Specification: ML-estimated Poisson's ratio of ZrTiPC, 0.20
Right, the ML-estimated Poisson's ratio of LaGe2 is 0.33.